Estimates from a network trained on simulations for materials that may not exist (not calculations)

Calculations on triclinic Ga8Ag16B8OS31 in P1 with ML-r²SCAN yield an effective hole mass of 2.52 m_e.

With ML-r2SCAN+rVV10 with HSE06 band edges, we obtain for the orthorhombic perovskite-type lanthanum indate (001)–lead(111) interface an n-type Schottky barrier of 1.46 eV.